In0.25Al0.75N–Al0.75Ga0.25N heterointerface, pseudomorphic on AlN(0001) by ML-HSE06 + spin-orbit coupling (remark: this method failed a lab check) => valence-band offset (first layer minus the second layer) 0.5 eV
In0.9375Ga0.0625As–ZnSe0.625Te0.375 heterointerface, pseudomorphic on GaSb(001) by ML-HSE06 + spin-orbit coupling (remark: this method failed a lab check) => valence-band offset (first layer minus the second layer) 0.3 eV
Hg0.625Mg0.375Te/Hg0.5Mg0.5Te on CdTe(001) by ML-HSE06 + spin-orbit coupling (remark: this method failed a lab check) => valence-band offset (first layer minus the second layer) 0.2 eV
In0.3125Ga0.6875P–In0.375Ga0.625As0.5P0.5 heterointerface, pseudomorphic on InP(001) by ML-HSE06 + spin-orbit coupling (remark: this method failed a lab check) => valence-band offset (first layer minus the second layer) -0.1 eV
Si0.28125Ge0.71875–Si0.8125Ge0.1875 heterointerface, pseudomorphic on AlAs0.25P0.75(001) by ML-HSE06 + spin-orbit coupling (remark: this method failed a lab check) => valence-band offset (first layer minus the second layer) 0.5 eV
Cd0.8125Mg0.1875S0.8125Te0.1875–MgS heterointerface, pseudomorphic on Si0.375Ge0.625(001) by ML-HSE06 + spin-orbit coupling (remark: this method failed a lab check) => valence-band offset (first layer minus the second layer) 1.6 eV
Zn0.625Cd0.375Se–In0.9375Al0.0625As0.875P0.125 heterointerface, pseudomorphic on InP(001) by ML-HSE06 + spin-orbit coupling (remark: this method failed a lab check) => valence-band offset (first layer minus the second layer) -0.8 eV
In0.8125Ga0.1875As–In0.625Al0.1875Ga0.1875As heterointerface, pseudomorphic on InP(110) by ML-HSE06 + spin-orbit coupling (remark: this method failed a lab check) => valence-band offset (first layer minus the second layer) 0.2 eV